crystal, theory, remark, DC dielectric constant
melt-quenched amorphous Al0.8Ca0.13La0.07O0.506N0.619, ML-r2SCAN, a learned potential made the glass, 11.7
melt-quenched amorphous Ge50Sn23Se27, ML-r2SCAN, a learned potential made the glass, 29.5
melt-quenched amorphous Ge10Sb9Te70S11, ML-r2SCAN, a learned potential made the glass, 32.0
amorphous Zn58La22As14Zr6 oxide, ML-r2SCAN, a learned potential made the glass, 16.2
melt-quenched amorphous 29.5La2O3–25.6Y2O3–34.1ZrO2–10.9HfO2 (mol%), ML-r2SCAN, a learned potential made the glass, 22.8
melt-quenched amorphous 49SiO2–32ZrO2–19GeO2 (mol%), ML-r2SCAN, a learned potential made the glass, 7.8
melt-quenched amorphous 52Y2O3–28.3ZrO2–14.2HfO2–5.5Nb2O5 (mol%), ML-r2SCAN, a learned potential made the glass, 20.6
melt-quenched amorphous W41Te59, ML-r2SCAN, a learned potential made the glass, 18.9
melt-quenched amorphous Ge24Si11Se65, ML-r2SCAN, a learned potential made the glass, 8.0
melt-quenched amorphous 71.8HfO2–19.9In2O3–8.3Al2O3 (mol%), ML-r2SCAN, a learned potential made the glass, 17.0
melt-quenched amorphous 46In2O3–54WO3 (mol%), ML-r2SCAN, a learned potential made the glass, 14.6
melt-quenched amorphous Bi20Se61Te19, ML-r2SCAN, a learned potential made the glass, 25.1
melt-quenched amorphous Nb44H36N20 (ρ = 2.305 g/cm³), ML-r2SCAN, a learned potential made the glass, 16.1
melt-quenched amorphous 37HfO2–15.6Y2O3–31.2ZrO2–16.2SiO2 (mol%), ML-r2SCAN, a learned potential made the glass, 17.9
melt-quenched amorphous 60.1HfO2–36.3ZrO2–3.6La2O3 (mol%), ML-r2SCAN, a learned potential made the glass, 21.3
melt-quenched amorphous 61.3ZrO2–31.2TiO2–7.5Al2O3 (mol%), ML-r2SCAN, a learned potential made the glass, 22.7
melt-quenched amorphous Na25Ti49S26, ML-r2SCAN, a learned potential made the glass, 14.4
a-Ge27Ta73, ML-r2SCAN, a learned potential made the glass, 19.0
melt-quenched amorphous Ge48S48Te4, ML-r2SCAN, a learned potential made the glass, 17.7
amorphous Si48Sr43Al9 oxynitride with 36% N, ML-r2SCAN, a learned potential made the glass, 10.6
melt-quenched amorphous 72.9ZrO2–17.6La2O3–9.4TiO2 (mol%), ML-r2SCAN, a learned potential made the glass, 24.3
amorphous Si60B29Hf11 oxide, ML-r2SCAN, a learned potential made the glass, 4.57
melt-quenched amorphous 65.9TeO2–15.6Nb2O5–18.5WO3 (mol%), ML-r2SCAN, a learned potential made the glass, 24.9
melt-quenched amorphous 83SiO2–17Y2O3 (mol%), ML-r2SCAN, a learned potential made the glass, 7.37
melt-quenched amorphous 58.9B2O3–19.6Al2O3–21.4TiO2 (mol%), ML-r2SCAN, a learned potential made the glass, 5.46
amorphous Zr51Nb26Si23 oxide, ML-r2SCAN, a learned potential made the glass, 16.8
amorphous Zr72Bi17Si11 oxide, ML-r2SCAN, a learned potential made the glass, 21.9
amorphous Si93La7 oxide, ML-r2SCAN, a learned potential made the glass, 4.72
melt-quenched amorphous 61.8SiO2–33.5ZnO–4.7P2O5 (mol%), ML-r2SCAN, a learned potential made the glass, 5.71
melt-quenched amorphous 67SiO2–33GeO2 (mol%), ML-r2SCAN, a learned potential made the glass, 4.31
amorphous Hf39Sr36Ba25 oxide, ML-r2SCAN, a learned potential made the glass, 14.9
melt-quenched amorphous N41C59 (ρ = 2.895 g/cm³), ML-r2SCAN, a learned potential made the glass, 8.5